Estimates from a network trained on simulations (not calculations)

Calculations on PtTa3S2 in P-31m with ML-PBEsol yield an E of 146 GPa.